Surrogate-model predictions for possibly hypothetical materials.

We ran ML-DFT (r2SCAN) on amorphous Si97Al3 oxide (remark: a learned potential made the glass) and found that its E<sub>form</sub> is -2.92 eV per atom.

When amorphous Ti46Mg28La20Si6 oxide is calculated with ML-DFT (r2SCAN) (remark: a learned potential made the glass), the E<sub>form</sub> is -3.13 eV per atom.